# Predictions of a model fitted to DFT for possibly hypothetical materials (not simulated directly)

With ML-r2SCAN with HSE06 band edges, we obtain for a calcium vacancy (V_Ca) in MoCa₂O₄ (Pbam) (in the growth that favours it most) (remark: further charges may be stable) a formation energy in the -1 charge state with the Fermi level at the valence band maximum of 2.98 eV.
Calculations on an indium dopant on a bismuth site (In_Bi) in Bi₃SbO₇ (P1̄) (in the growth that favours it most) with ML-r2SCAN with HSE06 band edges (remark: further charges may be stable) yield a formation energy in the -1 charge state with the Fermi level at the valence band maximum of 3.85 eV.